Surrogate-model predictions for known or invented materials (not simulated directly)

With ML-r2SCAN, we obtain for a neutral vacancy on the O sublattice in BiIr2O7 (space group Pbcn, #60) (O-rich) a defect formation energy of 1.28 eV.

Calculations on O vacancy migration in Cd5CaO6 (space group C2/m, #12) (ion charge: -2, path: the easiest) with ML-r²SCAN on a learned potential's paths yield a migration barrier of 1.18 eV.

Calculations on K3RbGd2Np3F19 (space group Cmmm) with ML-r2SCAN (remark: without LO-TO splitting) yield a top optical phonon of 474 cm-1.

With ML-r2SCAN, we obtain for a neutral vacancy on the O sublattice in Cs2KIrO6 (space group Fm-3m, #225) (O-rich) a defect formation energy of 0.26 eV.

With ML-r²SCAN+rVV10 with HSE06 band edges, we obtain for the interface between Au (001) and MgAl2O4 (001) an electron barrier of 3.78 eV.

With ML-PBEsol + SOC, we obtain for Y3ScMg2 (space group P4/mmm, #123) a phonon-limited resistivity at 300 K of 75 μΩ cm.

Calculations on a-B2Sr2Al5 in contact with InAs with ML-r²SCAN with hybrid band edges (remark: a learned potential made the glass; this method failed a lab check) yield an electron barrier of 2.15 eV.

Calculations on Y6Mg2Nb4O21 (space group P21) with ML-r2SCAN yield a hole mass of 7.0 m_e.

Calculations on 1L HfSe2/Y (0001) with ML-r²SCAN+rVV10 with HSE06 band edges (remark: this method failed a lab check) yield an electron barrier of 0.17 eV.

With ML-r²SCAN with HSE06 band edges, we obtain for Hf vacancy in HfNb4S8 (space group P63/mmc) (remark: further charges may be stable) a transition level above valence band (0/-1) of 0.03 eV.

With ML-r²SCAN+rVV10 with HSE06 band edges, we obtain for TiAl(101) on PbO(001) (litharge structure) an electron barrier of 0.57 eV.

Calculations on Ba4Sr2Ti3O12 (space group Fmm2, #42) with ML-r2SCAN yield a hole mass of 3.15 m_e.

Calculations on amorphous Hf49Si26Zr25 oxide with ML-r²SCAN+rVV10 (remark: a learned potential made the glass) yield a Young's modulus of 119 GPa.

With ML-r2SCAN, we obtain for the (110) surface of La2NiGe2 (space group P4/mbm, #127) a work function of 2.75 eV.

With ML-r²SCAN+rVV10, we obtain for amorphous In19Ge32P9Se40 (remark: a learned potential made the glass) a density of 5.10 g/cm³.

Calculations on a crystalline WYN2/a-Al2O3 stack, with 2 O/nm² at the interface with ML-r2SCAN (remark: a learned potential made the glass; this method failed a lab check) yield an effective work function of 3.62 eV.

With ML-r2SCAN, we obtain for Ru3As2Si2 (space group I4/mmm) a predicted band gap of 0.00 eV.

With ML-r²SCAN+rVV10, we obtain for Al3Sc(111) on TiSi(210) (FeB structure) (remark: this method failed a lab check) a work of separation of 2.38 J/m².

Calculations on Ca2TeS (space group R-3m, #166) with ML-r2SCAN yield a bulk modulus of 48.6 GPa.

Calculations on the Ga0.1875In0.8125As/In0.9375Ga0.0625As0.5Sb0.5 interface, strained to GaSb (110) with ML-HSE06 + SOC (remark: this method failed a lab check) yield a hole barrier from the first layer into the second of -0.46 eV.

With ML-r²SCAN+rVV10, we obtain for amorphous Pb51W36Te13 oxide (remark: a learned potential made the glass) a formation energy of -1.84 eV/atom.

Calculations on the interface between Pd (001) and tetragonal zirconia-type HfO2 (001) with ML-r²SCAN+rVV10 with HSE06 band edges yield an electron barrier of 2.34 eV.

With ML-r²SCAN with HSE06's shift, we obtain for amorphous Ti35Al29Hf19Si17 oxide (remark: a learned potential made the glass; this method failed a lab check) a predicted Tauc gap of 4.35 eV.

Calculations on Rb3AsO4 (space group P-1) with ML-r2SCAN yield an energy of formation of -1.83 eV/atom.

Calculations on YGa2 on ZnTe (001) with ML-r2SCAN yield an interface energy of 0.00 J/m².

With ML-r²SCAN+rVV10 with HSE06 band edges, we obtain for the interface between Mo (110) and α-silicon nitride-type Si3N4 (10−10) an electron barrier of 3.63 eV.

With ML-r²SCAN+rVV10, we obtain for a-Si31.7Zr3.5O53.8N11 (remark: a learned potential made the glass) a formation energy of -2.63 eV/atom.

Calculations on Mn4Rh2IrTa (space group I-4m2, #119) with ML-r2SCAN yield a bulk modulus of 174 GPa.

Calculations on a Sb-on-Ge substitution in Ca3GeO (space group Pm-3m, #221) with ML-r²SCAN with HSE06 band edges (remark: further charges may be stable) yield a transition level above valence band (+1/0) of 0.47 eV.

With ML-r2SCAN, we obtain for the (112) surface of Zr2TiN2 (space group P4/nbm, #125) a work function of 3.03 eV.

With ML-r2SCAN, we obtain for BeSiAs2 (space group P321, #150) an energy of formation of -0.19 eV/atom.

Calculations on Nb3In2Ga3Si (space group C2/m, #12) with ML-r2SCAN yield a plasma energy in r2SCAN of 2.64 eV.